Estimates from a network trained on simulations for known or invented materials (not calculations):

ML-r2SCAN run on BaPdTe2O7 (Ama2) finished: electron effective mass = 1.62 electron masses
ML-r²SCAN+rVV10 run on C11H21N2O5P (P21) finished: electron effective mass = 8.1 electron masses